Estimates, from a fitted model

Table. ML-estimated band gap [electronvolts].
CsErS1.98Se0.02 (#166), 3.69
Yb2Ge2Se7, 1.33
Ce2P0.15SN1.85, 2.02
GdSrO3, 3.92
Sm2In2Te3Se3, 1.09
Sb0.14TePb0.86, 0.21
La0.98In1.02Se3, 1.18
C0.98Al0.02O2, 6.81
Cs1.38Rb1.62Er2Br9, 4.89
MgInBSe4, 2.43
Ga1.05In0.95Se3, 2.14
AgAl3Te5, 2.30
K2PdCl3.95F0.05, 1.86
SiFeTe, 0.61
SbTeCl, 1.37
Cs2Zn(SnSe3)2, 2.03